Surrogate-model predictions

Within ML-HSE06, W on the Si sublattice and Mg at a site normally held by Si side by side in 4H-SiC (remark: shallow levels aren't counted) is found to have a thermodynamic charge transition level (-1/-2) from the valence band of 2.9 eV.

Ta occupying one Mo site next to a single Nb atom replacing Mo in 2H-MoS2 in P63/mmc was studied in ML-estimated HSE06 (remark: shallow levels aren't counted), where its transition level above valence band (-1/-2) equals 0.36 eV.

Mobile interstitial Nb [+1] in zinc-blende CdTe was studied in estimated r2SCAN, where its long-range migration barrier equals 0.83 eV.

Vacancy-mediated I_O (V_O partner) [+1] in Ga2O3 in C2/m (β-phase) was studied in ML-predicted r2SCAN, where its hopping barrier for long-range diffusion equals 3.71 eV.

A single Ge atom replacing Be and Lu substituting for Be side by side in wurtzite BeO in P63mc was studied in ML-estimated HSE06, where its binding energy (positive if they attract) (Ge_Be(0) + Lu_Be(+1) → Ge_Be–Lu_Be(+1)) equals 0.34 eV.

A complex of an I_S substitution and substitutional Ta on the Zn sublattice in sphalerite (ZnS) was studied in estimated HSE06 (remark: shallow levels aren't counted), where its ε(+2/+1) above the valence band maximum equals 2.2 eV.

Within ML-predicted HSE06, a complex of the P-on-O substitution and the P_Al substitutional defect at nearest-neighbour separation in alpha-Al2O3 in R-3c (remark: shallow levels aren't counted) is found to have a -3/-5 level relative to the VBM of 7.9 eV.

A cadmium atom occupying a gallium site paired with a nitrogen interstitial in wurtzite GaN was studied in ML-predicted HSE06, where its binding energy when E_F lies at the conduction band's bottom equals -0.42 eV.

A W_Hf substitution beside a Na_Hf substitution in monoclinic HfO2 was studied in ML-estimated HSE06 (remark: shallow levels aren't counted), where its ε(-2/-3) above the valence band maximum equals 4.28 eV.

Within estimated HSE06, the 0 state of Hf atom at an interstitial site in WS2 in P63/mmc (bulk 2H) is found to have a rate-limiting migration barrier of 1.61 eV.

As on O's site next to interstitial N in α-SnO in P4/nmm was studied in surrogate HSE06, where its binding energy (positive if they attract) (As_O(-1) + N_i(+1) + 2 h⁺ → As_O–N_i(+2)) equals 0.66 eV.

Be_int, q = +2 in YF3 in Pnma (orthorhombic) was studied in ML-HSE06, where its kinetic barrier to long-range diffusion equals 0.93 eV.

Within ML-HSE06, the Co_i-H_i complex in silicon is found to have an energy lowering upon pairing, Co_i(+1) + H_i(+1) → Co_i–H_i(+2) of -0.2 eV.

The first-neighbour pair formed by an extra Co atom between lattice sites and one Fe atom in place of a host Sc atom in bixbyite Sc2O3 was studied in surrogate HSE06, where its binding energy (positive if they attract) (Fe_Sc(+1) + Co_i(+3) → Fe_Sc–Co_i(+4)) equals -0.49 eV.

Nb on Si's site next to interstitial Cr in β-Si3N4 was studied in ML-predicted HSE06, where its binding energy (Fermi level at the conduction band's bottom) equals 1.07 eV.

Within ML-predicted HSE06, an extra, interstitial chromium atom beside a Be_i interstitial in monoclinic ZrO2 is found to have a binding energy (attraction positive) for Be_i(+2) + Cr_i(+1) → Be_i–Cr_i(+3) of -0.19 eV.

The Mg_Ga-Cr_i pair in In0.5Ga0.5As, with In and Ga in alternate (001) planes (the real alloy is mostly random) was studied in ML-HSE06 (remark: shallow levels aren't counted), where its transition level for +1/0 relative to the VBM equals 0.45 eV.

A Mn_Al substitution beside As on the Al site in 2H-AlN was studied in ML-predicted HSE06 (remark: shallow levels aren't counted), where its ε(+2/+1) referenced to the valence band edge equals 1.19 eV.

Within ML-HSE06, one Cd atom in place of a host Zn atom adjacent to Cl occupying one Se site in zinc-blende ZnSe is found to have a binding energy (positive if they attract) (Cd_Zn(0) + Cl_Se(+1) → Cd_Zn–Cl_Se(+1)) of 0.19 eV.

Mn_int(+3) in TiO2 in P42/mnm (rutile) was studied in ML-estimated r2SCAN, where its long-range migration barrier equals 1.17 eV.

Within ML-predicted HSE06, a single Al atom replacing W with Na on the W sublattice as its nearest neighbour in 2H-WSe2 is found to have a binding energy (positive if they attract) (between neutral defects) of 1.53 eV.

Within ML-HSE06, a nearest-neighbor pair of a Cu_i interstitial and sodium in place of one yttrium atom in C-type Y2O3 is found to have a defect-pair binding energy for Na_Y(-2) + Cu_i(+1) → Na_Y–Cu_i(-1) of 1.02 eV.

Within estimated r2SCAN, Au migration by the interstitial mechanism in InP in F-43m (zinc-blende, charge +1) is found to have a migration energy of 0.59 eV.

A single Ge atom replacing Sn directly beside a single Sb atom replacing Sn in tetragonal rutile SnO2 was studied in estimated HSE06 (remark: shallow levels aren't counted), where its +2/+1 ionization level above the VBM equals 0 eV.

Substitutional W on the B sublattice next to a C interstitial in zinc-blende BN was studied in estimated HSE06, where its equilibrium binding energy at the conduction band's bottom equals 2.29 eV.

Within ML-predicted HSE06 hybrid DFT, vanadium in an interstitial position neighboring aluminum on the hafnium site in zircon-type hafnium(IV) silicate (remark: shallow levels aren't counted) is found to have a transition level ε(0/1+) measured from the VBM of 4.3 eV.

Within surrogate r2SCAN, F(i) [+1] in GaSb in F-43m (zinc-blende) is found to have a migration barrier of 0.87 eV.

A Cd-on-Ga substitution next to an interstitial vanadium atom in gallium(III) arsenide (GaAs) was studied in ML-predicted HSE (remark: shallow levels aren't counted), where its transition level above valence band (+1/0) equals 0.73 eV.

Within ML-HSE06, the 0 state of the interstitial Pd atom in LaAlO3 in R-3c (rhombohedral) is found to have a migration barrier of 1.14 eV.

The Mg_Ti-P_Ti pair in tetragonal SrTiO3 was studied in ML-HSE06 (remark: shallow levels aren't counted), where its -1/-3 level relative to the VBM equals 3.37 eV.

Within surrogate HSE06, the Cd_Ge-N_i complex in rutile GeO2 is found to have a binding energy (Fermi level at mid-gap) of 1.43 eV.

One Li atom in an interstitial position directly beside Cl at an interstitial site in C in Fd-3m was studied in ML-predicted HSE06, where its binding energy with pair and constituents neutral equals 3.04 eV.